Within ML-r2SCAN+U+rVV10, the tetragonal Cs5MnZrTaO5F6(001) surface (P4/nmm) is found to have a surface energy of 0.22 J/m^2. The (110) surface of LiMgPdSb (F-43m) was studied in ML-DFT (r2SCAN), where its surface energy equals 0.54 J/m^2. the tetragonal La2Zr2O5Se2(001) surface (I4/mmm) was studied in ML-DFT (r2SCAN), where its surface energy equals 0.24 J/m^2. The (321) surface of V6OsSi (Pm-3) was studied in ML-DFT (r2SCAN), where its surface energy equals 3.11 J/m^2. The (001) surface of BaAu2CSe4 (I222) was studied in ML-r2SCAN+rVV10, where its surface energy equals 0.29 J/m^2. The (100) surface of BaBiO3 (Pm-3m) was studied in ML-DFT (r2SCAN), where its surface energy equals 0.58 J/m^2. Within ML-DFT (r2SCAN), the (2-10) surface of W24N47Br (P1) is found to have a surface energy of 1.38 J/m^2. Within ML-DFT (PBEsol), the tetragonal Pd4CuAs2(001) surface (P4/mmm) is found to have a surface energy of 0.99 J/m^2.